Estimates for ideal, clean interfaces

| Crystal | Method | Remark | Result |
|---|---|---|---|
| I4/m Ti5Te4(110) on C2/m SrBi2O4(100) | ML-estimated r2SCAN+rVV10 | this method failed a lab check: work of separation | interface separation energy 0.32 J/m^2 |
| P42/nmc ZrO2(100) on R-3 MgPdF6(01-12) | ML-estimated r2SCAN+rVV10 | - | interface separation energy 0.86 J/m^2 |
| Ag(100) [Fm-3m]/ScPt3(110) [Pm-3m] stack | ML-estimated r2SCAN+rVV10 | - | interface separation energy 3.18 J/m^2 |
| TaIrTe4(001) [Pmn21]/Li(110) [Im-3m] stack | ML-estimated r2SCAN+rVV10 | - | interface separation energy 1.21 J/m^2 |
| Li(111) [Im-3m]/Ba2Nb5O9(001) [P4/mmm] stack | ML-estimated r2SCAN+rVV10 | - | interface separation energy 1.98 J/m^2 |
| Sr(001) in contact with NbN(110) | ML-estimated r2SCAN+rVV10 | this method has passed no lab check, and failed one on pairs that react | work of interfacial separation per unit area 2.31 J/m^2 |
| CoB(210) [Pnma]/Ta2GaC(0001) [P63/mmc] stack | ML-estimated r2SCAN+rVV10 | - | interface separation energy 5.48 J/m^2 |
| Ir(111) in contact with InTaO4(010) | ML-estimated r2SCAN+rVV10 | this method failed a lab check: a work of adhesion's change between two substrates | work of interfacial separation per unit area 1.6 J/m^2 |
| Pm-3m MgAu(100) on I41/amd Mo2N(100) | ML-estimated r2SCAN+rVV10 | - | interface separation energy 2.27 J/m^2 |
| NbRu(101) [P4/mmm]/SnTe(111) [Fm-3m] stack | ML-estimated r2SCAN+rVV10 | this method failed a lab check: work of separation | interface separation energy 2.14 J/m^2 |
| Ni3Sn4(100) [C2/m]/TiO2(112) [I41/amd] stack | ML-estimated r2SCAN+rVV10 | this method failed a lab check: work of separation | interface separation energy 1.11 J/m^2 |
| Mn2Au(001) [I4/mmm]/Ti4O5(001) [I4/m] stack | ML-estimated r2SCAN+rVV10 | - | interface separation energy 2.4 J/m^2 |